formula  space group  system  functional  remark  result
NaTl2CrF6  Fm-3m, No. 225  -  ML-r2SCAN+U  -  hole eff. mass 8.1 m_e
scandium disilicide  P-3m1, No. 164  (01-11) facet  ML-r²SCAN  -  E_ads of OH (r2SCAN) -1.32 eV
Al24Ge5TcO48  P2/m, No. 10  -  ML-r²SCAN  -  bulk modulus B 197 GPa
indium(101) contact to 1L-PtTe2  -  -  ML-r2SCAN+rVV10 with HSE06 band edges  this method failed a lab check  n-SBH 0.60 eV
film of gallium(001) (Cmce) on CuPN2(101) (I-42d)  -  -  ML-r2SCAN+rVV10  this method failed a lab check  interfacial work of separation 2.17 J/m^2
a-Fe-Hf-B (15 at.% Hf and 10 at.% B, balance Fe)  -  -  ML-r²SCAN  a learned potential made the glass  mass per unit volume 9.20 g/cm^3
amorphous La58Si26Al16 oxide  -  -  ML-HSE06  a learned potential made the glass  predicted energy gap including band tails 5.43 eV
Ca3V4O13  C2/c  (111) surface, from the bulk band edges  ML-r²SCAN  -  ionization energy 7.61 eV
Hf2SrO  P63/mmc, No. 194  (10-11) facet  ML-r²SCAN  -  electron work function 2.97 eV
KOsBeH7  P-1, No. 2  -  ML-r²SCAN  -  bulk modulus B 18.9 GPa
film of antimony telluride (0001) (R-3m) on tantalum pentoxide (100) (C2/c)  -  -  ML-r2SCAN+rVV10 with HSE06 band edges  -  valence band lineup (Sb2Te3 measured from Ta2O5) 3.87 eV
RbNp2SbS8  Cm, No. 8  -  ML-r2SCAN+rVV10  -  bulk modulus B 27.5 GPa